# Output of a DFT surrogate for known or invented materials (not simulated directly)

ML-r2SCANh gives Sr21Eu2O24 [P2/m] a ΔHf of -3.00 eV per atom.
ML-r2SCAN+rVV10 with HSE06 band edges predicts that rhombohedral KPrS2 (10-14) contacted by CsCl-type HoHg (110), lattice match 2 (remark: this method failed a lab check; 4f levels left out) has a Schottky barrier height for electrons of 0.22 eV.
ML-r2SCAN+rVV10 gives glassy In0.45Sn0.46Al0.09O1.73 (remark: a learned potential made the glass) a modulus of elasticity in tension of 120 GPa.
ML-r2SCAN+U gives the (001) surface of Gd3CuO6 [P-1] an ionization potential (IP) of 5.99 eV.
ML-r2SCAN+rVV10 gives amorphous Zr53La29Ba13Ge5 oxide (remark: a learned potential made the glass) a formation energy of -3.57 eV per atom.
ML-r2SCAN+rVV10 gives glassy Zn0.49Ga0.26In0.16Al0.09O1.255 (remark: a learned potential made the glass) a formation energy of -1.88 eV per atom.
ML-r2SCAN predicts that the In–Ag exchange defect in Y2Ag2In [C2/c] (charge: 0) has a formation energy of a close antisite pair of 0.40 eV.
ML-r2SCAN+rVV10 with HSE06 band edges predicts that the orthorhombic BaTiO3 (010)/orthorhombic BaZnF4 (010) interface has a valence-band edge of BaTiO3 above that of BaZnF4 of 2.43 eV.